compound	space group	system	theory	remark	result
TiCo4Si2	P42/mnm	-	ML-r2SCAN	-	bulk modulus 191 GPa
cubic PtCuBe4	#216	-	ML-PBEsol	-	electrical resistivity at 300 K 12.2 μΩ·cm
Sr2InPaO6	P21/m	-	ML-r2SCANh	-	ion-clamped dielectric constant 3.91
Ca-terminated CaZrO3(010)–Zn(0001) interface	-	-	ML-r2SCAN+rVV10 with HSE06 band edges	-	ΦBn 1.88 eV
I-42m Cu2HgSiTe4(110) on F-43m GaSb(100)	-	-	ML-r2SCAN+rVV10 with HSE06 band edges	-	ΔEv (Cu2HgSiTe4 relative to GaSb) -0.49 eV
zeta-Nb4C3	-	-	ML-r2SCAN	-	intraband plasma energy at the r2SCAN level 3.56 eV
tetragonal MgCd4Te5	#119	N on the Te site (NTe), in the growth that favours it most	ML-r2SCAN+rVV10 with HSE06 band edges	further charges may be stable	formation energy (EF = Eg/2) 2.26 eV
Ti5Pd3Al	P63/mcm	Ti migration by the interstitial mechanism, path: the easiest	ML-r2SCAN on a learned potential's paths	-	barrier height for migration 0.32 eV